Estimates from a network trained on simulations for materials that may not exist (not simulated directly):

Task: estimate the ML-DFT (r2SCAN) result for ScIn2CrS6 (R3).
Answer: elastic modulus 99 GPa

Task: estimate the ML-DFT (r2SCAN) result for Zn3Fe2SnS8 (P2_1, monoclinic).
Answer: ferromagnetic stabilization energy relative to the lowest competing magnetic order -436 meV per magnetic atom

Q: What does ML-DFT (r2SCAN) give for Ba2Ni3H (Fmmm, orthorhombic)?
A: The bare conduction-electron plasma energy E_p is 2.7 eV.

Task: estimate the ML-r2SCAN+rVV10 result for VP2O4Cl7 (P-1, triclinic).
Answer: predicted direct gap E_g^dir 2.0 eV